NbTeSe glass (atomic ratio Nb:Te:Se = 27:27:46) by ML-r²SCAN+rVV10 (remark: a learned potential made the glass) => energy of formation ΔE_f -0.5 eV/atom
As2S3 (arsenic trisulfide) (space group P2_1/c, no. 14), chlorine at the sulfur position by ML-HSE06 (remark: further charges may be stable) => (−1/0) thermodynamic transition level above the valence band edge 2.1 eV
GeAsTeSe glass (atomic ratio Ge:As:Te:Se = 15:19:56:10) by an ML model of a learned potential => density 5.1 g cm⁻³
LaNiGa3 (space group Immm, no. 71) by ML-r2SCAN => ħω_p 4.1 eV
Fd-3m ZnAl2O4(100) on Fm-3m CaS(100) by ML-r²SCAN+rVV10 with HSE06 band edges => valence-band offset (ZnAl2O4 minus CaS) -2.0 eV
Ca2Rh2B (space group C2/c, no. 15), (110) facet by ML-RPBE => adsorption energy of atomic hydrogen at the GGA-RPBE level -0.6 eV
La–Y–Hf–Zr–O glass (27.5 at.% La, 5 at.% Y, 4.3 at.% Hf, 1.9 at.% Zr and 61.2 at.% O) by ML-r²SCAN with HSE06's shift (remark: a learned potential made the glass; this method failed a lab check) => predicted Tauc band gap 5.1 eV
ordered In0.5Al0.5Sb (space group I-42d, no. 122), zirconium at the indium position by ML-r²SCAN+rVV10 with HSE06 band edges (remark: further charges may be stable) => (−1/0) thermodynamic transition level above the valence band edge 1.1 eV
silicon(111) with an IrSn overlayer, with Mg segregated at the interface by ML-r2SCAN => areal energy density of the interface -0.3 J/m^2
ordered Hf0.5Ti0.5Mo7 (space group Cmcm, no. 63) by ML-r2SCAN => modulus of rigidity 111 GPa
Hf–Zr–O–N glass (33.3 at.% Hf, 3.7 at.% Zr, 40.9 at.% O and 22 at.% N) by ML-r2SCAN (remark: a learned potential made the glass) => dielectric constant κ (static) 24
WNi9In2 (space group Pmc21) by ML-r²SCAN+rVV10 => modulus of rigidity 84 GPa
amorphous Ta92Ba6Nb2 oxide by ML-r²SCAN+rVV10 (remark: a learned potential made the glass) => density 7.3 g cm⁻³
Cs3Rb2AgSb2 (space group R-3m, no. 166) by ML-r²SCAN+rVV10 => electron effective mass m* 0.26 m_e
Sc4In2Au3S11 (space group R3m, no. 160) by ML-r2SCAN => heat of formation -1.2 eV/atom
SrPb2SSe2 (space group P-3m1, no. 164), (01-12) facet by ML-r²SCAN+rVV10 => ionization potential (IP) 4.5 eV
amorphous silicon-antimony-tellurium (40 at.% Si, 19 at.% Sb and 41 at.% Te) by ML-r²SCAN+rVV10 (remark: a learned potential made the glass) => density 4.6 g cm⁻³
amorphous Hf61La32W7 oxide by ML-r2SCAN (remark: a learned potential made the glass) => dielectric constant κ (static) 21
BaAg2GaGe (space group P4/nmm, no. 129) by ML-PBEsol => predicted bandgap 0.0 eV
La4CuB3O12 (space group Im-3m) by ML-r2SCAN => m_h* 1.5 m_e
yttrium indium oxide/bismuth indate heterostructure on KTaO3(001) by an ML model of a dielectric-dependent hybrid+SOC (remark: this method failed a lab check) => conduction-band offset (BiInO3 minus YInO3) -0.5 eV
Hf3ScSi3N9 (space group C2/c), neutral Hf vacancy, Hf-rich by ML-r2SCAN => energy of formation 11.1 eV
LaCu2Zn2 (space group I4/mmm, no. 139) by ML-r2SCAN => modulus of rigidity 18 GPa
CaMn7Se8 (space group F-43m, no. 216), neutral selenium monovacancy, Se-rich by ML-r2SCAN => energy of formation 4.0 eV
PtAl(110) [P2_13] on yttrium oxyorthogermanate (20-1) [C2/c] by ML-r²SCAN+rVV10 with HSE06 band edges (remark: this method failed a lab check) => Φ_Bn 1.7 eV
Ba3Al2Bi4 (space group C2/c), neutral Al vacancy, Al-rich by ML-r²SCAN+rVV10 => energy of formation 1.6 eV
amorphous La75Si18Hf7 oxide by ML-r2SCAN (remark: a learned potential made the glass) => dielectric constant κ (static) 22
beta-copper(I) thiocyanate (space group P6_3mc, no. 186), interstitial hydrogen atom by ML-DD-RSH-CAM (remark: further charges may be stable) => (0/+1) thermodynamic transition level above the valence band edge 1.1 eV
TiMo2C (space group Cmcm, no. 63) by ML-r2SCAN => predicted bandgap 0.0 eV
Ba0.5Ca0.5TiO3/Sr0.5Pb0.5Hf0.5Ti0.5O3 heterostructure on SrTiO3(001) by an ML model of a dielectric-dependent hybrid+SOC (remark: this method failed a lab check) => valence-band offset (Ba0.5Ca0.5TiO3 minus Sr0.5Pb0.5Hf0.5Ti0.5O3) -0.9 eV
Ta–Si–Y–O glass (18 at.% Ta, 8.4 at.% Si, 4.7 at.% Y and 68.9 at.% O) by ML-r2SCAN (remark: a learned potential made the glass) => per-atom formation energy -3.1 eV/atom
AlZr3P2 (space group P6_3/mmc, no. 194) by ML-r²SCAN+rVV10 => bulk elastic modulus 128 GPa